compound, symmetry, system, theory, remark, result
Zr3N4, I-43d, Cr on Zr's site, ML-DFT-HSE06, further charges may be stable, acceptor level (-1/0) below Ec 1.1 eV
SrCa3Na4O12, Pm, -, ML-r2SCAN+U shifted to the HSE06 gap, -, Δn(λ → ∞) 0.11